Read every value below as a machine-learned estimate of what the stated method would give, not as a calculation or measurement. Some random noise has been added.

The predicted work of separation after relaxation for α-MoB-type MoB(112) covered first with an amount of sulfur equivalent to 0.88 ML and then with Ag(111) (remark: not checked against measurements), using estimated DFT (r2SCAN), is 0.6 J m-2.
For an overlayer of In(101) on cubic perovskite-type SrMoO3(110) with a sheet density of 7.2e14 fluorine atoms per cm² at the buried interface (remark: not checked against measurements), the estimated DFT (r2SCAN) relaxed adhesion energy (work per area to split the interface, minimized over which surface keeps the impurity) is 0.09 J m-2.
The binding energy (positive if they attract) (between neutral defects) that estimated hybrid DFT (HSE06) assigns to the Ni–O complex (Ni_i–O_Ge) in zinc-blende SiGe (long-range-ordered alloy) is 1.9 eV.
The short answer is that the estimated DFT (r2SCAN) interfacial segregation energy for the Er/Si(100) interface with cobalt at an interstitial site (remark: an idealized interface) is about -2.21 eV.
The dopant segregation energy (positive if the dopant prefers the semiconductor interior to every interface site) for a substitutional nitrogen atom located at the Si(111)/VN boundary (remark: an idealized interface), according to estimated DFT (r2SCAN), is -1.4 eV.
What does estimated hybrid DFT (HSE06) give for the binding energy of the complex (energy cost of separating the pair) for neutral pair from neutral constituents of a complex of Mo replacing Ti and Hf at an interstitial site in anatase (TiO2)? 2.6 eV.
Here the total neutral-cluster binding energy for the vacancy-dopant cluster Se2B2V in diamond-cubic Ge (Fd-3m) is given by estimated hybrid DFT (HSE06) as 4.73 eV.
With estimated hybrid DFT (HSE06), the binding energy E_b (energy released on pairing) for neutral pair from neutral constituents for the Zn–Cl complex (Znᵢ–Clᵢ) in 2H-tungsten diselenide is about 0.86 eV.
Result for a complex of Ag incorporated on the Cu sublattice and Cr in an interstitial position in cuprite Cu2O, estimated hybrid DFT (HSE06) level, binding energy (positive if they attract) (between neutral defects): 0.94 eV.
At the estimated DFT (r2SCAN) level, the segregation energy (energy change on moving the dopant from inside the semiconductor to its most stable interface site) for scandium at an interstitial site at the Si(111) face beneath a layer of TaCr2 (remark: an idealized interface) is -2.18 eV.
In this work, the Eb (positive = bound) for neutral defects for Br on O's site next to interstitial Ag in MgO (Fm-3m) at the estimated hybrid DFT (HSE06) level is -0.2 eV.
We consider diamond cubic Si (Fd-3m) containing an extra chromium atom between lattice sites attached to a vacancy whose nearest neighbours include three In, for which the estimated hybrid DFT (HSE06) interstitial detachment energy (cost of moving the added interstitial far from the cluster, all species neutral) is 1.6 eV.
